non-crystalline B0.73Nb0.16Zr0.11O1.715
functional: ML-r2SCAN+rVV10
remark: a learned potential made the glass
E: 47 GPa

a-B14Co61Fe19Si6
functional: ML-DFT (r2SCAN)
remark: a learned potential made the glass; the modulus is about 15% above a fully relaxed glass's
E: 171 GPa

non-crystalline Al0.66B0.34O1.5
functional: ML-r2SCAN+rVV10
remark: a learned potential made the glass
E: 119 GPa

non-crystalline Sn0.62Si0.17In0.12Ga0.09O1.895
functional: ML-r2SCAN+rVV10
remark: a learned potential made the glass
E: 112 GPa

a-B13Ni52P11W24
functional: ML-DFT (r2SCAN)
remark: a learned potential made the glass; the modulus is about 15% above a fully relaxed glass's
E: 168 GPa

non-crystalline B0.3P0.26Zr0.26Hf0.18O1.98
functional: ML-r2SCAN+rVV10
remark: a learned potential made the glass
E: 75 GPa

amorphous Si85P15 oxynitride with 53% N
functional: ML-r2SCAN+rVV10
remark: a learned potential made the glass
E: 163 GPa

amorphous Al40Si28Ta26Ti6 oxide
functional: ML-r2SCAN+rVV10
remark: a learned potential made the glass
E: 92 GPa

non-crystalline Te0.81W0.19O2.19
functional: ML-r2SCAN+rVV10
remark: a learned potential made the glass
E: 48 GPa

non-crystalline Si0.44Al0.42Sr0.14OxNy (N/(N+O) = 0.2)
functional: ML-r2SCAN+rVV10
remark: a learned potential made the glass
E: 109 GPa

non-crystalline In0.73Mg0.15Si0.12O1.485
functional: ML-r2SCAN+rVV10
remark: a learned potential made the glass
E: 106 GPa

a-C7Co33Fe33Y27
functional: ML-DFT (r2SCAN)
remark: a learned potential made the glass; the modulus is about 15% above a fully relaxed glass's
E: 82 GPa